Machine-learning estimates for materials that may not exist.

[ML-r²SCAN+rVV10] Br3TlZn in No. 1: predicted band gap = 3.78 eV
[ML-r²SCAN+D4] BiInS16SrZn15 in No. 147: predicted band gap = 1.12 eV
[ML-r²SCAN] Au2Ga5Sr12Zn5 in No. 71: predicted band gap = 0.00 eV
[ML-r²SCAN] LaMg3 in No. 194: predicted band gap = 0.00 eV
[ML-r²SCAN] BiLi5O23Pd3Sb6 in No. 2: predicted band gap = 1.18 eV
[ML-r²SCAN] B2GeMn5 in No. 140: predicted band gap = 0.00 eV
[ML-r²SCAN] In3LaMg9Pt6 in No. 13: predicted band gap = 0.00 eV
[ML-r²SCAN] Sr3AlSn6Pd3Au in P21/m: predicted band gap = 0.00 eV
[ML-r²SCAN+U] LaO8P2V2 in No. 15: predicted band gap = 2.14 eV
[ML-r²SCAN+U] AgCr2O8Y in No. 164: predicted band gap = 2.08 eV
[ML-r²SCAN] Co2Ni8Rh in C2/m: predicted band gap = 0.00 eV
[ML-r²SCAN+rVV10] S2Si5 in No. 15: predicted band gap = 0.64 eV